Surrogate-model predictions for materials that may not exist (not first-principles results)

| Crystal | Symmetry | System | Method | Remark | Result |
|---|---|---|---|---|---|
| B2C2Sr | I4/mcm | neutral carbon vacancy, carbon-rich environment | ML-r2SCAN | - | formation enthalpy 3.10 eV |
| S4Se2W3 | P4bm | - | ML-r2SCAN | - | static εr 10.5 |
| ClINbS2 | P-1 | (11-1) surface plane | ML-r²SCAN+rVV10 | - | surface energy σ 0.23 J/m² |
| Fm-3m Pd(100) on Pna21 ZnCl2(110) | - | - | ML-r²SCAN+rVV10 with HSE06 band edges | this method failed a lab check | φBn 2.31 eV |
| MoTe2(0001) (P6_3/mmc)/RbTmS2(0001) (R-3m) interface, lattice match 3 | - | - | ML-r²SCAN+rVV10 | this method failed a lab check | work of interfacial separation 0.24 J/m² |
| CuAu(101) coating on MgTiO3(0001) | - | - | ML-r²SCAN+rVV10 | this method failed a lab check | work of separation (WoS) 0.80 J/m² |
| HfAu2 intermetallic | I4/mmm | (114) surface plane | ML-PBEsol | - | WF 4.46 eV |
| BBi7Cu28Mo | P-62m | - | ML-r2SCAN | - | bulk modulus 106 GPa |